Q: What does ML-r²SCAN give for Co3Mg (Imm2)?
A: The 400–700 nm absorption cross section per volume of a sphere in water in the small-particle limit is 15.7 μm²/μm³.